monoclinic Ba6As2PN (P21/c) | ML-r2SCAN+rVV10 | estimated V(dE_g/dV) -0.04 eV
tetragonal Ti4Cu4Hg (P4/nmm) | ML-r2SCAN | bulk resistivity × electron mean free path 19.3 ×10⁻¹⁶ Ω m²